Properties predicted by machine learning for materials that may not exist (not first-principles results).

Calculations on a film of cubic Pb(100) on rhombohedral CaSnO3(0001) with ML-r²SCAN+rVV10 with HSE06 band edges (remark: this method failed a lab check) yield an electron barrier of 1.2 eV. Calculations on Cmcm LaRh(010) on Fm-3m CaO(100), fit 2 with ML-r²SCAN+rVV10 with HSE06 band edges (remark: this method failed a lab check) yield an electron barrier of 1.5 eV. With ML-r²SCAN+rVV10 with HSE06 band edges, we obtain for a film of tetragonal Ta2Si(101) on cubic HfPdSn(110) (remark: this method failed a lab check) an electron barrier of 0.3 eV. Calculations on a film of cubic Ag(110) on orthorhombic BaAu2P4(001) with ML-r²SCAN+rVV10 with HSE06 band edges (remark: this method failed a lab check) yield an electron barrier of 0.5 eV. Calculations on I-4 Ni3P(110) on Fd-3m Ge(110) with ML-r²SCAN+rVV10 with HSE06 band edges (remark: this method failed a lab check) yield an electron barrier of 0.7 eV. With ML-r²SCAN+rVV10 with HSE06 band edges, we obtain for a film of hexagonal YSi2(10-10) on rhombohedral SnSb2Te4(0001) (remark: this method failed a lab check) an electron barrier of -0.1 eV. Calculations on a film of hexagonal Ru(10-10) on monoclinic Zn3Mo2O9(001) with ML-r²SCAN+rVV10 with HSE06 band edges (remark: this method failed a lab check) yield an electron barrier of 1.6 eV. With ML-r²SCAN+rVV10 with HSE06 band edges, we obtain for Cmcm TiSi2(021) on P3121 B2O3(01-11) (remark: this method failed a lab check) an electron barrier of 3.4 eV. With ML-r²SCAN+rVV10 with HSE06 band edges, we obtain for a film of orthorhombic Y3Ge4(001) on cubic C(100), fit 4 (remark: this method failed a lab check) an electron barrier of 4.4 eV. With ML-r²SCAN+rVV10 with HSE06 band edges, we obtain for Cmcm BaPd(010) on F-43m InP(110) (remark: this method failed a lab check) an electron barrier of 0.4 eV. With ML-r²SCAN+rVV10 with HSE06 band edges, we obtain for Pm-3m LaMg(100) on I4/m Ga2Te5(121) (remark: this method failed a lab check) an electron barrier of 0.6 eV. With ML-r²SCAN+rVV10 with HSE06 band edges, we obtain for Fm-3m Rh2P(100) on F-43m InAs(110) (remark: this method failed a lab check) an electron barrier of -0.4 eV.